Q: What does an ML model of a dielectric-dependent hybrid + spin-orbit coupling give for LaScO3/Ba0.5Pb0.5HfO3 on PrScO3(001) (remark: this method failed a lab check)?
A: The valence band discontinuity ΔEv (positive if higher in LaScO3) is -0.46 eV.